Estimates, from a fitted model

For each compound: ML-estimated thermal conductivity [W/(m K)]; ML-estimated bulk modulus [GPa]; ML-estimated melting point [K]; ML-estimated Young's modulus [gigapascals]
AlAgFe$_2$Te$_4$ = 1.98 41 1139 41
LiCl$_{0.02}$I$_{0.98}$O$_3$ = 1.04 37 716 51
LiBiTe$_2$ [Fm$\bar{3}$m] = 0.71 31 1022 43
SiH$_4$Se$_2$O$_{10}$ = 2.03 34 558 55
Mg$_2$Ge$_{0.9}$Si$_{0.1}$ = 4.26 54 1339 100
RbBaPO4 = 1.54 53 1531 63
lutetium iron garnet (Lu$_3$Fe$_5$O$_{12}$) = 5.9 160 1917 190
Al$_{0.9}$Ga$_{0.1}$N = 27.7 210 2468 310
BaNd$_2$ZnSe$_5$ = 0.80 54 1574 72
K$_3$YBi$_2$ = 1.01 20 1102 26
TbAg3S4 = 3.69 62 1174 51
NbTe$_3$Zn = 1.16 37 1206 50
CuHgIn3S6 = 1.46 59 1253 58
Tl$_{0.5}$Cs$_{0.5}$Cl = 0.408 16 730 18
Cs6Zn3Cd2Br10Cl6 = 0.451 16 736 21
BaGeS3 [Pm-3m] = 1.07 36 1189 48